Crystal; Symmetry; Functional; Electrical resistivity at 300 K [μΩ cm]
La3Ti3Cu9Ge; P-3m1; ML-DFT-r2SCAN; 113
Be3TiZn2; No. 164; ML-DFT-r2SCAN; 22.0
Mg9TiGeIr2Au5; No. 216; ML-DFT-PBEsol; 32.8
PdSiTe; No. 198; ML-DFT-r2SCAN; 43.4
NdInVN3; No. 44; ML-DFT-r2SCAN; 86
Eu5Te6; R-3m; ML-PBEsol + SOC; 82
Ta6Al8Ir3Ru5Br9; No. 164; ML-DFT-r2SCAN; 95
PrPtSe3; I4mm; ML-DFT-r2SCAN; 58
Pd4Si; No. 129; ML-PBEsol + SOC; 9.6
Zr2BiP; No. 194; ML-DFT-PBEsol; 29.7
IrSe2; No. 51; ML-DFT-r2SCAN; 75
Dy2Cu2B3; No. 63; ML-DFT-r2SCAN; 43.7
ScZrTa3C5; No. 23; ML-DFT-r2SCAN; 21.9
La2GaPd2Rh; P4mm; ML-PBEsol + SOC; 40.7
MgZn2InGa10Ag6; No. 123; ML-DFT-PBEsol; 13.7
Ti3V2N6; I4/mmm; ML-DFT-r2SCAN; 70
Sr2Ga3Co14B11; No. 164; ML-DFT-PBEsol; 20.8
Mg25Sc6In2N7; No. 166; ML-DFT-r2SCAN; 16.5
Mg2Ni; No. 227; ML-DFT-r2SCAN; 18.8
Y2Hf3Si4; P21/c; ML-DFT-r2SCAN; 89
Sc5GeSe5; No. 10; ML-DFT-r2SCAN; 28.4
Ga3Sn; No. 51; ML-DFT-r2SCAN; 13.2
MnNiGa2; No. 123; ML-PBEsol + SOC; 13.5
CaAl2; P63/mmc; ML-DFT-r2SCAN; 18.7